Q: What does ML-r²SCAN with hybrid band edges give for the 1L MoS2/a-Sr0.8Hf0.2O1.2 interface (remark: a learned potential made the glass; this method failed a lab check)?
A: The electron barrier from MoS2 into Sr0.8Hf0.2O1.2 is 3.28 eV.

Q: What does ML-r²SCAN with hybrid band edges give for the Si/a-Tm0.7Ca0.3O1.35 interface (remark: a learned potential made the glass; this method failed a lab check; 4f levels left out)?
A: The electron barrier from Si into Tm0.7Ca0.3O1.35 is 1.54 eV.

Q: What does ML-r²SCAN with hybrid band edges give for amorphous SmNbO4 on GaN (remark: a learned potential made the glass; this method failed a lab check; 4f levels left out)?
A: The electron barrier from GaN into SmNbO4 is 1.18 eV.

Q: What does ML-r²SCAN with hybrid band edges give for the SiGe3/a-Ba2Nb2O7 interface (remark: a learned potential made the glass; this method failed a lab check)?
A: The electron barrier from SiGe3 into Ba2Nb2O7 is 1.83 eV.

Task: estimate the ML-r²SCAN with hybrid band edges result for the GaN/a-Nd0.6In0.4O1.5 interface (remark: a learned potential made the glass; this method failed a lab check; 4f levels left out).
Answer: electron barrier from GaN into Nd0.6In0.4O1.5 -0.08 eV

Task: estimate the ML-r²SCAN with hybrid band edges result for the 1L MoS2/a-Ta0.7Y0.3O2.2 interface (remark: a learned potential made the glass; this method failed a lab check).
Answer: electron barrier from MoS2 into Ta0.7Y0.3O2.2 1.67 eV

Q: What does ML-r²SCAN with hybrid band edges give for the Si/a-Sc0.9B0.1O1.5 interface (remark: a learned potential made the glass; this method failed a lab check)?
A: The electron barrier from Si into Sc0.9B0.1O1.5 is 1.66 eV.

Task: estimate the ML-r²SCAN with hybrid band edges result for the GaN/a-BaGeO3 interface (remark: a learned potential made the glass; this method failed a lab check).
Answer: electron barrier from GaN into BaGeO3 1.32 eV